# ML estimates for known or invented materials (not first-principles results)

K2Ba2O3 (C2/m); ML-DFT-r2SCAN; estimated smallest direct gap including spin–orbit coupling (SOC) 1.7 eV
Ba5Ga2As6 (Pbam); ML-DFT-HSE06; estimated smallest direct gap including spin–orbit coupling (SOC) 0.5 eV
Sn₃P₄O₁₄ (P2₁/c, monoclinic); ML-DFT-HSE06; estimated smallest direct gap including spin–orbit coupling (SOC) 4.9 eV
Pa₂SnO₇ (R3̄m, rhombohedral); ML-DFT-r2SCAN; estimated smallest direct gap including spin–orbit coupling (SOC) 3.0 eV
vanadium(V) oxide (Cmcm, orthorhombic); ML-DFT-r2SCAN; estimated smallest direct gap including spin–orbit coupling (SOC) 2.5 eV
ThGeBH₁₂I₃N₄ (I4/mmm, tetragonal); ML-r2SCAN+rVV10; estimated smallest direct gap including spin–orbit coupling (SOC) 2.6 eV
SnHfSe₃ (C2/m, monoclinic); ML-DFT-HSE06; estimated smallest direct gap including spin–orbit coupling (SOC) 1.3 eV
RhAcH₆ (R3̄m, rhombohedral); ML-DFT-r2SCAN; estimated smallest direct gap including spin–orbit coupling (SOC) 2.9 eV